# Estimates from a network trained on simulations

| crystal | space group | case | theory | remark | result |
|---|---|---|---|---|---|
| film of cubic MgAl2O4 (100) on tetragonal K2PtCl4 (111) | - | - | ML-r2SCAN+rVV10 with HSE06 band edges | - | E_v(MgAl2O4) - E_v(K2PtCl4) -1.46 eV |
| LaBi4S8 (lanthanum bismuth sulfide) | No. 166 | neutral vacancy on the sulfur sublattice, at the S-rich extreme | ML-r²SCAN | - | formation energy 0.04 eV |
| intermetallic Ti6IrCu | No. 200 | - | ML-r²SCAN | - | compression modulus 148 GPa |
| amorphous Ga0.44Sn0.37Si0.19O1.78 | - | - | ML-r²SCAN | a learned potential made the glass | static dielectric constant ε_0 11.0 |
| amorphous Ge0.33Te0.29Se0.23Si0.15 | - | - | ML-HSE06 | a learned potential made the glass | predicted E_gap (excl. tail states) 1.63 eV |
| In0.25Ga0.75As0.5625P0.4375/AlP0.375As0.625 heterostructure on a (001) In0.375Al0.625As substrate | - | - | ML-HSE06 + SOC | this method failed a lab check | E_v(In0.25Ga0.75As0.5625P0.4375) - E_v(AlAs0.625P0.375) 0.46 eV |
| TiGa3BiSbO11(130) slab | No. 9 | from the bulk band edges | ML-HSE06 | - | VBM depth below vacuum 7.60 eV |
| amorphous silicon zirconium lutetium oxynitride (Si0.4Zr0.4Lu0.2O0.834N0.711) | - | - | ML-r2SCAN+rVV10 | a learned potential made the glass | ΔE_form -2.48 eV per atom |
| amorphous SiO2/HfO2 with a mixed-oxide dipole layer (75% In, 25% W) | - | - | ML-r²SCAN | a learned potential made the glass; this method failed a lab check; the HfO2 is largely crystalline | ΔV_T -0.166 V |
| FeH8C11N3O6 | No. 2 | - | ML-r²SCAN | - | shear elastic modulus 10.6 GPa |
| amorphous yttrium tungsten oxynitride (Y0.84W0.16O1.613N0.085) | - | - | ML-r2SCAN+rVV10 | a learned potential made the glass | ΔE_form -3.45 eV per atom |
| NbV3Cr11P12O48 | No. 81 | - | ML-r2SCAN+U | - | predicted E_g 0.94 eV |
| Zr2Pd/H-terminated diamond (100) stack | - | - | ML-r²SCAN | - | interfacial energy 1.75 J/m2 |
| InP0.9375As0.0625/InP0.25As0.75 heterostructure on a (001) InAs substrate | - | - | ML-HSE06 + SOC | this method failed a lab check | E_v(InAs0.0625P0.9375) - E_v(InAs0.75P0.25) -0.15 eV |
| Ir (iridium) | No. 225 | dilute-limit Ga incorporation | ML-r²SCAN | - | heat of solution with respect to the pure elemental solute -0.46 eV |
| Ge2As2S7 | Pc | - | ML-r²SCAN | - | hole mass 2.68 mₑ |